Surrogate-model predictions

Q: What does ML-predicted r2SCAN+rVV10 give for V2B3(010) grown on HoHg(100)?
A: The work of separation is 3.29 J/m².

Q: What does ML-predicted r2SCAN+rVV10 give for TaAs(001) grown on Pt(111)?
A: The work of separation is 6.28 J/m².

Task: estimate the ML-predicted r2SCAN+rVV10 result for a Pt(111) coating on Al-terminated Ta2AlC(0001) (remark: this method has passed no lab check, and failed one on pairs that react).
Answer: work of separation 5.08 J/m²

Task: estimate the ML-predicted r2SCAN+rVV10 result for Im-3m Ta(100) on C2221 Y3TaO7(010) (remark: this method failed a lab check: work of separation).
Answer: work of separation 1.48 J/m²

Task: estimate the ML-predicted r2SCAN+rVV10 result for Fm-3m ZrC(100) on Cmcm ZrSi2(001).
Answer: work of separation 2.31 J/m²

Q: What does ML-predicted r2SCAN+rVV10 give for Zr3Te(110) grown on Pt2Si(112)?
A: The work of separation is 4.52 J/m².

Task: estimate the ML-predicted r2SCAN+rVV10 result for Cu2SnTe3(010) grown on NbIr(101).
Answer: work of separation 1.87 J/m²

Q: What does ML-predicted r2SCAN+rVV10 give for CrB(010) grown on cubic SrZrO3(110) (remark: this method failed a lab check: work of separation)?
A: The work of separation is 1.99 J/m².

Q: What does ML-predicted r2SCAN+rVV10 give for RbAgO(110) grown on GaP(110)?
A: The work of separation is 0.44 J/m².

Task: estimate the ML-predicted r2SCAN+rVV10 result for MgPd(110) grown on SrNb2O6(010) (remark: this method failed a lab check: work of separation).
Answer: work of separation 1.11 J/m²

Q: What does ML-predicted r2SCAN+rVV10 give for I4/mcm Nb5Ge3(110) on Pnma BaI2(101) (remark: this method failed a lab check: work of separation)?
A: The work of separation is 0.9 J/m².

Task: estimate the ML-predicted r2SCAN+rVV10 result for I4/m Nb5Se4(100) on Pm-3m RbCaF3(100) (remark: this method failed a lab check: work of separation).
Answer: work of separation 0.22 J/m²

Q: What does ML-predicted r2SCAN+rVV10 give for Po(100) grown on Mg3Sb2(10-11) (remark: this method failed a lab check: work of separation)?
A: The work of separation is 0.54 J/m².

Q: What does ML-predicted r2SCAN+rVV10 give for Sr2Ge(001) grown on BeTe(100)?
A: The work of separation is 1.26 J/m².

Task: estimate the ML-predicted r2SCAN+rVV10 result for Zr5Te4(110) grown on Ta(100).
Answer: work of separation 2.16 J/m²

Task: estimate the ML-predicted r2SCAN+rVV10 result for P63/mmc SrAgP(10-14) on Pm-3m Na3OCl(100).
Answer: work of separation 0.95 J/m²